Machine-learning estimates for known or invented materials (not first-principles results).

melt-quenched amorphous SiO2-Al2O3-Sc2O3 (molar ratio 86.4:8:5.7) | ML-r2SCAN (remark: a learned potential made the glass) | ε(0) 4.94
PdP2 in No. 15, germanium replacing phosphorus (Ge_P), at the chemical potential limit most favorable to the defect | ML-r2SCAN with HSE06 band edges (remark: further charges may be stable) | defect formation energy at mid-gap 0.71 eV
SiBO3 in R3 | ML-HSE06 | predicted E_gap 6.45 eV
Y5Mg2Ga2 in No. 64 | ML-r2SCAN | plasma energy ħω_p 1.90 eV